Machine-learning estimates for known or invented materials (not calculations).

rhombohedral BaGeF6(11-20) covered by tetragonal Ta3B2(100) | ML-r2SCAN+rVV10 with HSE06 band edges (remark: this method failed a lab check) | n-SBH 1.28 eV